# Learned estimates of DFT results for materials that may not exist

Compound; Theory; Unrelaxed work of adhesion [J/m²]
HfSiS/single-layer PdS2; ML-r²SCAN+rVV10; 0.29
PdTe2/single-layer PtTe2; ML-r²SCAN+rVV10; 0.43
Cu(100)/single-layer SnSe2; ML-r²SCAN+rVV10; 3.07
Pd(110)/single-layer ZrS3; ML-r²SCAN+rVV10; 2.25
Mo(111)/single-layer MoS2; ML-r²SCAN+rVV10; 2.12
Tl(0001)/single-layer ZrS2; ML-r²SCAN+rVV10; 0.64
monolayer WSSe (Se side down) on TaC(100); ML-r²SCAN+rVV10; 0.54
Sn(101)/single-layer BiOI; ML-r²SCAN+rVV10; 0.27
NbN(100)/single-layer GeS; ML-r²SCAN+rVV10; 1.68
Ir(111)/single-layer WS2; ML-r²SCAN+rVV10; 1.19
PdBi2/single-layer BiOBr; ML-r²SCAN+rVV10; 0.28
Nb2CS2/single-layer SnO; ML-r²SCAN+rVV10; 0.27
TiC(100)/single-layer α-In2Se3 (tetrahedral In down); ML-r²SCAN+rVV10; 0.34
Pb(111)/single-layer InSe; ML-r²SCAN+rVV10; 0.35
Td-MoTe2/single-layer MoSSe (Se side down); ML-r²SCAN+rVV10; 0.27
monolayer GaS on ZrSiTe; ML-r²SCAN+rVV10; 0.24
VS2/single-layer PtTe2; ML-r²SCAN+rVV10; 0.34
monolayer InSe on HfTe2; ML-r²SCAN+rVV10; 0.26
Sn(100)/single-layer BiOCl; ML-r²SCAN+rVV10; 0.27
Os(0001)/single-layer GaS; ML-r²SCAN+rVV10; 1.03
TaN(110)/single-layer MoSi2N4; ML-r²SCAN+rVV10; 1.15
Ti3C2Cl2/single-layer MoSSe (Se side down); ML-r²SCAN+rVV10; 0.29
Cu(100)/single-layer WSSe (S side down); ML-r²SCAN+rVV10; 0.96
monolayer PtS2 on Ag(111); ML-r²SCAN+rVV10; 0.89
Cd(0001)/single-layer GaTe; ML-r²SCAN+rVV10; 0.35
Ni(111)/single-layer MoSe2; ML-r²SCAN+rVV10; 1.24
Bi(0001)/single-layer ZrSe2; ML-r²SCAN+rVV10; 0.33
AuIn2(111)/single-layer h-BN; ML-r²SCAN+rVV10; 0.28
Bi(0001)/single-layer h-BN; ML-r²SCAN+rVV10; 0.23
Co(0001)/single-layer WSSe (S side down); ML-r²SCAN+rVV10; 1.12
monolayer BiOCl on Co(10-10); ML-r²SCAN+rVV10; 0.54
TiS2/single-layer MoSSe (Se side down); ML-r²SCAN+rVV10; 0.30